ML estimates for materials that may not exist (not calculations):

BeCo/CdZnTe<sub>2</sub>(001) interface by ML-r2SCAN with HSE06 band edges (remark: this method failed a lab check) → electron barrier 0.75 eV
ZrCr<sub>2</sub>/SiGe(110) interface by ML-r2SCAN with HSE06 band edges (remark: this method failed a lab check) → electron barrier 0.56 eV
ZrCo2 on ZnO(000-1) by ML-r2SCAN with HSE06 band edges (remark: this method failed a lab check) → electron barrier 0.06 eV
NbPt<sub>2</sub>/H-terminated diamond(111) interface by ML-r2SCAN with HSE06 band edges (remark: this method failed a lab check) → electron barrier 4.70 eV
PtAl<sub>2</sub>/Si(110) interface by ML-r2SCAN with HSE06 band edges (remark: this method failed a lab check) → electron barrier 0.69 eV
La3In on AlGaSb2(001) by ML-r2SCAN with HSE06 band edges (remark: this method failed a lab check) → electron barrier 0.05 eV
YB<sub>2</sub>/H-terminated diamond(111) interface by ML-r2SCAN with HSE06 band edges (remark: this method failed a lab check) → electron barrier 4.01 eV
Pd3Sn on α-Ga2O3(0001) by ML-r2SCAN with HSE06 band edges (remark: this method failed a lab check) → electron barrier 1.71 eV
Yb/O-terminated diamond(111) interface by ML-r2SCAN with HSE06 band edges (remark: this method failed a lab check) → electron barrier 4.32 eV
CaPb<sub>3</sub>/Si(001) interface by ML-r2SCAN with HSE06 band edges (remark: this method failed a lab check) → electron barrier 0.28 eV
TiNi/CdTe(001) interface by ML-r2SCAN with HSE06 band edges (remark: this method failed a lab check) → electron barrier 0.37 eV
HfAl<sub>3</sub>/6H-SiC(000-1) interface by ML-r2SCAN with HSE06 band edges (remark: this method failed a lab check) → electron barrier 2.10 eV
Ni<sub>3</sub>Sb/α-Ga<sub>2</sub>O<sub>3</sub>(0001) interface by ML-r2SCAN with HSE06 band edges (remark: this method failed a lab check) → electron barrier 1.55 eV
YRh/AlN(10-10) interface by ML-r2SCAN with HSE06 band edges (remark: this method failed a lab check) → electron barrier 2.58 eV
CoAl on AlN(10-10) by ML-r2SCAN with HSE06 band edges (remark: this method failed a lab check) → electron barrier 2.60 eV
AuPb<sub>2</sub>/4H-SiC(0001) interface by ML-r2SCAN with HSE06 band edges (remark: this method failed a lab check) → electron barrier 1.44 eV